Estimates, from a fitted model

# ML-estimated bandgap [eV]; ML-estimated volume per atom [Å^3]; ML-estimated thermal conductivity [W/(m K)]
Sn0.9In0.1S is 1.10 24.7 0.74
Hg$_3$Se$_4$PBr is 2.25 27.1 0.395
tetragonal Cu$_2$In$_2$Sr$_3$Te$_2$O$_5$ (I4/mmm) is 1.81 17.83 1.89
YKTe$_2$ is 2.44 35.0 2.20
Al$_2$AgPSe$_2$ is 2.43 22.6 1.22
MgTe0.92O0.08 is 3.02 30.7 2.98
Cl2Ta0.26Si0.74 is 2.26 26.2 2.11
Sn$_{0.45}$Ge$_{0.55}$Se is 0.95 24.8 0.93
Sn$_{0.7}$Al$_{0.3}$O$_2$ is 4.24 10.93 32.3
Zn$_{0.9}$Ga$_{0.1}$O is 3.35 12.04 15.4
Cd$_{1.96}$Mg$_{0.04}$Ge$_2$AsSi$_3$ is 0.88 21.6 2.97
Bi$_6$Cs$_3$S$_5$Br$_{11}$ is 1.91 32.9 0.329
ZnSi is 0.86 17.01 18.4
LiRbZn0.85Mn0.15S2 is 3.06 22.2 1.35
ZnSr$_2$Te$_5$ is 0.92 32.0 0.69
Rb$_2$GeBr$_6$ is 2.41 32.4 0.58